Co5Se4 (P2_1/c), (21-1) surface plane
functional: ML-r2SCAN meta-GGA
OH adsorption energy using the regularized-restored SCAN (r²SCAN) functional: 0.5 eV

YNi3Cu2 (P6/mmm), (10-10) surface plane
functional: an ML model of the study of adsorption in HSE06+D4 (starting from r2SCAN's structures)
ΔE_ads of O (HSE06-D4): -2.2 eV

AsPt3Si (P4mm), (201) surface plane
functional: ML-RPBE
oxygen adsorption energy calculated with the RPBE functional: 0.4 eV

CrPt (Cmmm), (010) surface
functional: an ML model of the study of adsorption in HSE06+D4 (starting from r2SCAN+rVV10's structures)
E_ads of CO (HSE06+D4): -1.8 eV

Sr2Ir2Ga (C2/c), (11-1) surface
functional: ML-r2SCAN meta-GGA
O adsorption energy (r2SCAN): -1.3 eV

La12Ni6Ga (Im-3), (110) surface plane
functional: ML-BEEF-vdW, on RPBE's structures
O adsorption energy (BEEF-vdW): -3.0 eV

Sr8RhZn2 (C2/m), (101) surface
functional: an ML model of the study of adsorption in HSE06+D4 (starting from r2SCAN's structures)
ΔE_ads of N (HSE06-D4): -1.3 eV

Hg2Sb14Te2Pd4Pt11Au5 (R-3m), (0001) surface plane
functional: an ML model of the study of adsorption in HSE06 (starting from r2SCAN's structures)
OH adsorption energy (HSE06): 1.1 eV

C9H9NO5S (P-1), (-112) surface
functional: ML-RPBE
nitrogen adsorption energy calculated with the RPBE functional: 2.2 eV

Nb3Cr8Al (Pnna), (001) surface plane
functional: ML-r2SCAN meta-GGA
NH3 adsorption energy using the regularized-restored SCAN (r²SCAN) functional: -1.3 eV

SrPt10Cu18Zn3 (P4/mmm), (111) surface plane
functional: ML-RPBE
hydrogen adsorption energy calculated with the RPBE functional: -0.5 eV

SnIr3Rh2 (P6/mmm), (10-11) surface plane
functional: an ML model of the study of adsorption in HSE06 (starting from r2SCAN's structures)
HSE06-calculated hydrogen adsorption energy ΔE_H: -0.7 eV

TaCo6Al3 (P2_1/m), (10-2) surface plane
functional: an ML model of the study of adsorption in HSE06 (starting from r2SCAN's structures)
CO adsorption energy (HSE06): -2.1 eV

Cd2Si(P2O7)2 (P-1), (100) surface
functional: an ML model of the study of adsorption in HSE06 (starting from r2SCAN's structures)
HSE06-calculated oxygen adsorption energy ΔE_O: 3.7 eV

Sr2Ta15O32 (R-3), (0001) surface plane
functional: ML-r2SCAN meta-GGA
H adsorption energy (r2SCAN): -1.4 eV

NiCoGa2 (Fm-3m), (111) surface plane
functional: ML-RPBE
E_ads of OH (RPBE): -0.1 eV

C4H10N2O (P2_1/c), (11-2) surface plane
functional: ML-RPBE
E_ads of OH (RPBE): 1.3 eV

Sr3Nb4O8Te (P2_1/c), (001) surface plane
functional: ML-r2SCAN meta-GGA
O adsorption energy (r2SCAN): 0.3 eV

Al6In7Co6Si10 (P4/mmm), (101) surface plane
functional: an ML model of the study of adsorption in HSE06+D4 (starting from r2SCAN's structures)
ΔE_ads of O (HSE06-D4): -1.3 eV

Pt5TlBr (P4/mmm), (111) surface plane
functional: ML-RPBE
nitrogen adsorption energy calculated with the RPBE functional: 0.5 eV

S2GeAl3 (Imm2), (001) surface plane
functional: ML-RPBE
nitrogen adsorption energy calculated with the RPBE functional: 0.2 eV

TmRu2Si2 (I4/mmm), (001) surface plane
functional: ML-RPBE
hydrogen adsorption energy calculated with the RPBE functional: -0.1 eV

Hf3PbO (Cmcm), (150) surface
functional: ML-RPBE
carbon adsorption energy calculated with the RPBE functional: 0.8 eV

SiNi5SbP3 (R-3), (10-10) surface plane
functional: ML-RPBE
hydrogen adsorption energy calculated with the RPBE functional: -0.3 eV

Ti15WN16 (P-6m2), (10-10) surface plane
functional: an ML model of the study of adsorption in HSE06+D4 (starting from r2SCAN's structures)
ΔE_ads of N (HSE06-D4): -1.5 eV

CaAu2Sc3 (C2/m), (11-3) surface plane
functional: an ML model of the study of adsorption in HSE06 (starting from r2SCAN's structures)
CO adsorption energy (HSE06): -2.7 eV

Bi5NiPd10Te7 (P3m1), (0001) surface
functional: ML-r2SCAN meta-GGA
OOH adsorption energy using the regularized-restored SCAN (r²SCAN) functional: 4.2 eV

Ru2Zn2Ge (P4/mbm), (110) surface plane
functional: ML-RPBE
hydrogen adsorption energy calculated with the RPBE functional: -0.5 eV

Cd2SnGeP4 (P1), (101) surface plane
functional: an ML model of the study of adsorption in HSE06+D4 (starting from r2SCAN's structures)
E_ads of CO (HSE06+D4): -0.5 eV

Ca6PbBeO2 (Pmc2_1), (010) surface plane
functional: ML-RPBE
nitrogen adsorption energy calculated with the RPBE functional: -1.0 eV

Cs3Mo2O8H (C2/m), (010) surface plane
functional: an ML model of the study of adsorption in HSE06+D4 (starting from r2SCAN's structures)
ΔE_ads of H (HSE06-D4): 0.7 eV

MnNi2Pt3 (P4/mmm), (113) surface
functional: ML-r2SCAN meta-GGA
O adsorption energy (r2SCAN): 0.1 eV